ML estimates for materials that may not exist:

Crystal  Space group  Case  Theory  Remark  Result
TiSi2(010) (Cmcm)/AlAs(100) interface  -  -  ML-r2SCAN+rVV10 with HSE06 band edges  this method failed a lab check  n-type barrier height 1.06 eV
As(0001)/single-layer HfS2  -  -  ML-r2SCAN+rVV10 with HSE06 band edges  this method failed a lab check  n-type barrier height 0.24 eV
SiHPd9PbAu2  Pm-3m  (110) surface  ML-r2SCAN  -  work function φ 4.63 eV
amorphous Sb70Ge15Te15  -  -  ML-r2SCAN with HSE06's shift  a learned potential made the glass; this method failed a lab check  estimated Tauc bandgap Eg 0.27 eV
Be2CuF8  C2/m  -  ML-HSE06  -  high-frequency dielectric constant ε∞ 2.95
ZrN(100)/single-layer InSe  -  -  ML-r2SCAN+rVV10  -  unrelaxed separation energy per unit area 1.70 J/m2
TiB2 on top of ZnSe(001)  -  -  ML-r2SCAN with HSE06 band edges  this method failed a lab check  n-type barrier height 0.89 eV
Bi6La3N  Cmc2_1  (310) face  ML-r2SCAN  -  work function φ 3.74 eV